Approximate values from a learned model (not simulated directly).

aluminium arsenide (001) (Pbca), from the bulk band edges
functional: ML-DFT (r2SCAN)
electron affinity: 3.74 eV